Output of a DFT surrogate for real and hypothetical materials.

Compound & Symmetry & Case & Functional & Migration barrier [eV] \\
\hline
manganese diboride & Pnma & B diffusion via vacancies, path: the easiest & ML-r2SCAN on a learned potential's paths & 0.84 \\
Ba₅V₄O₁₅ & P3̄m1 & O diffusion via vacancies, ion charge: -2, path: the easiest & ML-HSE06 on a learned potential's paths & 0.64 \\
YRuO₄ & P2₁/c & Y diffusion via vacancies, ion charge: 3, path: the easiest & ML-HSE06 on a learned potential's paths & 2.18 \\
CaRu₂Al₉ & P6/mmm & Ca diffusion via vacancies, path: the easiest & ML-r2SCAN on a learned potential's paths & 1.54 \\